Surrogate-model predictions for possibly hypothetical materials (not simulated directly)

| Formula | Space group | System | Functional | Result |
|---|---|---|---|---|
| AlCo4CuSeS8 | P-1 | - | ML-r2SCAN meta-GGA | maximum phonon wavenumber 443 1/cm |
| Ni12H12CuN2O6 | Cc | - | ML-r²SCAN+rVV10 | longitudinal acoustic velocity 5.69 km/s |
| ScIn3S6 | I4_1/amd | absolute temperature 300 K | ML-r2SCAN meta-GGA | percentage of lattice thermal conductivity from wave-like tunnelling 15.9 |
| SnHf5S8 | C2/m | - | ML-r2SCAN meta-GGA | ε_2 at 0.75 eV excluding the intraband (Drude) term 22.7 |